# Machine-learning estimates for real and hypothetical materials (not calculations)

According to ML-r²SCAN+U, Rb4Na4TiCoO8 [P-1, No. 2] has a bulk modulus of 42 GPa.
At the ML-DFT-HSE06 level, an antimony antisite on the aluminum site (SbAl) in ordered Ga0.75Al0.25Sb [P-43m, No. 215] (remark: further charges may be stable) shows a transition level above valence band (+1/0) of 0.9 eV.
According to ML-r²SCAN+rVV10, a film of Na(110) on diamond-structured C(110) (remark: this method failed a lab check) has a work of separation of 1.8 J/m².
According to ML-r²SCAN with HSE06 band edges, TaPd3 on InP(001) (remark: this method failed a lab check) has an electron barrier of 0.4 eV.
At the ML-DD-RSH-CAM level, In on Zn's site in LiAl2Zn4AgS8 [Pnna] (remark: further charges may be stable) shows a transition level above valence band (+1/0) of 3.6 eV.
At the ML-DFT-r2SCAN level, the (101) surface of Ti2AsC [C2/m, No. 12] shows a work function of 4.3 eV.
At the ML-DFT-r2SCAN level, BeSiAs2 [Pna2_1, No. 33] shows an electronic permittivity by r2SCAN of 10.
According to ML-DFT-r2SCAN, the (010) surface of Sr10Zr2Ge3O20 [Pnma] has a surface energy of 1.0 J/m².
According to ML-DFT-r2SCAN, a dilute Al dopant in body-centered tetragonal indium has a heat of solution from its element of 0.6 eV.
According to ML-r²SCAN+rVV10, the (11-2) surface of ordered Lu2Se0.5S2.5 [C2/m, No. 12] (from the bulk band edges) has an ionization potential of 5.7 eV.
According to ML-r²SCAN+rVV10 with HSE06 band edges, P63mc AlN(10-10) on Fm-3m SrF2(111) has a valence offset (film less substrate) of 4.1 eV.
According to ML-DFT-HSE06, KAc3SiTe3 [I4132] has a predicted band gap of 0.7 eV.
At the ML-DFT-HSE06 level, the (111) surface of Sr2HfTe2S2 [I4/mmm, No. 139] (from the bulk band edges) shows an ionization potential of 4.8 eV.
At the ML-r²SCAN+rVV10 level, ML GaS in contact with TiN(110) shows a unrelaxed work of separation of 1.9 J/m².
At the ML-DFT-HSE06 level, FePtC4N3O12 [C2/c, No. 15] shows a predicted band gap of 2.6 eV.
At the ML-PBE0 level, Ti on B's site in B2O3 [R-3c] (remark: further charges may be stable) shows a transition level above valence band (+1/0) of 4.3 eV.
According to ML-DFT-r2SCAN, Ag2ZnGeTe3S [Cm, No. 8] has a bulk modulus of 48 GPa.
According to ML-DFT-r2SCAN, the (104) surface of ordered NiGa0.25Al0.75 [P4/mmm, No. 123] has a work function of 4.9 eV.
At the ML-DFT-PBEsol level, BeRhC [P3] shows an energy of formation of -0.1 eV per atom.
According to ML-r²SCAN+rVV10, non-crystalline S54P23Ge23 (remark: a learned potential made the glass) has a density of 2.7 g/cm³.
According to ML-DFT-r2SCAN, AlHfTaO6 [P4_2nm, No. 102] (remark: without LO-TO splitting) has a top optical phonon of 853 cm⁻¹.
At the ML-DFT-r2SCAN level, the (11-26) surface of Hf5B2 [P-6m2] shows a surface energy of 2.2 J/m².
According to ML-DFT-r2SCAN, the (10-1) surface of Ag2Pt3Te3O16 [C2, No. 5] has an ionization potential of 6.2 eV.
At the ML-r²SCAN+rVV10 level, cubic Si(110) with a tetragonal Hf3Ge(100) overlayer (remark: this method failed a lab check) shows a work of separation of 3.5 J/m².